Compound & Space group & Case & Method & Remark & Result \\
\hline
BeS(110) (F-43m) on a GeTe(100) (Fm-3m) substrate & - & - & ML-r2SCAN+rVV10 with HSE06 band edges & - & valence band offset ΔEv (positive if lower in GeTe) -2.6 eV \\
GaAs/InAlAs (6.25% In), (001) orientation, at the in-plane lattice constant of In0.375Al0.625As & - & - & ML-HSE06 with spin–orbit coupling & this method failed a lab check & conduction band offset ΔEc (positive if lower in GaAs) 0.4 eV \\
rhombohedral Ca5Cu3Ag8Au9 & R-3m & (10-14) surface & ML-DFT-r2SCAN & - & vacuum work function 3.7 eV \\
tetragonal TiSn2O4 & P42/mbc & N_O defect & ML-DFT-HSE06 & further charges may be stable & donor level (0/+1) above Ev 0.2 eV \\
LiEu2(CN2)Br3 & Fd-3m & (110) surface & ML-DFT-r2SCAN & - & ionization potential (IP) 2.9 eV \\
MgGaSbS & R3m & - & ML-DFT-r2SCAN & - & bulk modulus K 53 GPa \\
monoclinic LaSiP3 & P21/c & La vacancy (Va_La) diffusion, ion charge: 3, path: the easiest & ML-HSE06 on a learned potential's paths & - & diffusion energy barrier 1.5 eV \\
crystalline WZr in contact with a-ZrO2 & - & - & ML-DFT-r2SCAN & a learned potential made the glass & unrelaxed Wad 4.1 J m⁻² \\